## NbCd$_{5}$CoTe$_{6}$Se [No. 156], for T = 300 K
ML-r2SCAN results
isotopically pure lattice thermal conductivity: 2.2 W/(m K)

## Ba$_{12}$Ti$_{3}$Tc$_{3}$O$_{2}$ [No. 67]
ML-HSE06 results
predicted band gap: 0.0 eV

## AlVSe$_{2}$O$_{8}$ [No. 14], aluminum–vanadium anti-site defect pair, charge: 0
ML-r2SCAN+U results
energy to exchange two nearby atoms: 1.7 eV

## (CH$_{4}$)$_{8}$(CS$_{2}$) [No. 5], C-site N
an ML model of the study of a defect (r2SCAN+rVV10, against HSE06's band edges) results
remark: further charges may be stable
defect's formation energy in mid-gap, under the growth that favours it: 1.6 eV

## VPd2 on AlSb(110)
ML-r2SCAN with HSE06 band edges results
remark: this method failed a lab check
electron barrier: 1.0 eV

## Cr$_{3}$Fe$_{4}$Sb$_{4}$ [No. 99]
ML-r2SCAN results
plasma frequency: 2.5 eV

## ML WSi$_{2}$N$_{4}$ supported on NiSi$_{2}$(111)
ML-r2SCAN+rVV10 results
unrelaxed work of separation: 0.3 J/m²

## Se solute in Ag at 550 K
ML-r2SCAN results
free energy of segregation to grain boundaries: -0.3 eV

## Y$_{2}$O$_{2}$(O$_{2}$) [No. 164]
ML-r2SCAN results
hole mass: 2.0 m_e

## Ra9As7O21 [P4/mmm]
ML-r2SCAN results
predicted band gap: 0.0 eV

## BaMg$_{5}$As$_{4}$ [No. 164], Ba-site K
ML-HSE06 results
remark: further charges may be stable
transition level above valence band (0/-1): 0.0 eV

## TiPt2Zn [I4/mmm], (001) surface
ML-r2SCAN+rVV10 results
work function: 4.4 eV

## CsTlY2S4 [P-6m2]
ML-r2SCAN+rVV10 results
predicted band gap: 2.2 eV

## LiTa$_{4}$O$_{8}$ [No. 8], (011) surface plane
ML-r2SCAN results
adsorption energy of OH by r2SCAN: -2.0 eV

## Pt$_{3}$Ba gate on a-ZrO$_{2}$
ML-r2SCAN results
remark: a learned potential made the glass
unrelaxed work of separation: 1.7 J/m²

## amorphous BaO-doped Nb$_{2}$O$_{5}$ (23 mol% BaO)
ML-r2SCAN results
remark: a learned potential made the glass
static dielectric constant: 22

## NdScNi [No. 62]
ML-r2SCAN results
shear modulus: 19 GPa

## amorphous Se$_{38}$S$_{34}$Sb$_{17}$Si$_{11}$
ML-r2SCAN+D3 results
remark: a learned potential made the glass
formation energy: -0.2 eV/atom

## Pd$_{5}$As$_{3}$ [No. 152], (10$\bar{1}$4) surface plane
ML-r2SCAN results
surface energy: 0.8 J/m2

## CsK2MgF5 [Immm]
ML-r2SCAN results
remark: without LO-TO splitting
highest zone-center phonon: 480 cm-1

## amorphous Ga34O66
ML-r2SCAN+D3 results
remark: a learned potential made the glass
formation energy: -2.3 eV/atom

## Cs$_{2}$K$_{2}$OBr$_{2}$ [No. 139], (301) surface plane
ML-r2SCAN results
ionization potential: 2.4 eV

## tetragonal TaAs(001) on hexagonal K$_{3}$Sb(10$\bar{1}$1)
ML-r2SCAN+rVV10 with HSE06 band edges results
remark: this method failed a lab check
electron barrier: -0.3 eV

## body-centered cubic Nb(110) on half-Heusler ThNiSn(110)
ML-r2SCAN+rVV10 with HSE06 band edges results
remark: this method failed a lab check
electron barrier: -0.1 eV